A fitted model's guesses for real and hypothetical materials (not simulated directly)

ML-DFT-r2SCAN run on Mn (No. 229), dilute Cu impurity finished: solution enthalpy referenced to the pure solute element = 0.1 eV
ML-r2SCAN+rVV10 run on Al2PoTe6V (No. 4) finished: ΔEf = -0.4 eV per atom
ML-r2SCAN+rVV10 run on K2AgThCl8 (P-1) finished: me* = 12 m₀
ML-DFT-r2SCAN run on Sc4Zr3O12 (R3) finished: estimated energy band gap = 4.6 eV
ML-DFT-HSE06 run on Ba2O3Pd (101) surface (No. 71), from the bulk band edges finished: valence band maximum below the vacuum level = 2.7 eV
ML-r2SCAN+rVV10 run on Pd(001) on top of TiO2(001) (anatase structure) (remark: this method failed a lab check) finished: work of separation = 1.4 J/m²
ML-r2SCAN+rVV10 run on I8Mg9O16Si4Sn3 (No. 1) finished: bulk elastic modulus = 31 GPa
ML-DFT-r2SCAN run on K2Pd6B3 (P-3), neutral K vacancy, K-rich finished: energy of formation = 1.2 eV